Rough figures, taken from calculations and perturbed at random

Crystal  Symmetry  Case  Theory  Remark  Result
diamond  -  interstitial As, q = -1  approximate r2SCAN  The program warned of excitonic_instability at the lowest form or on the highest hop, so an electronic state may not be the lowest; At the highest saddle the closed shell isn't the lowest electronic state; If the spin changes on the way, to 2 unpaired electrons, the barrier in r2SCAN could be as low as 7.31 eV; If the spin changes on the way, to 2 unpaired electrons, the barrier in HSE06 could be as low as 7.57 eV  kinetic barrier to long-range diffusion (in all three dimensions) 7.95 eV
Ge  Fd-3m  diffusing Cr interstitials with charge +1, diamond-cubic, unpaired electrons: 5  approximate r2SCAN  -  hopping barrier for long-range diffusion (in all three dimensions) 0.73 eV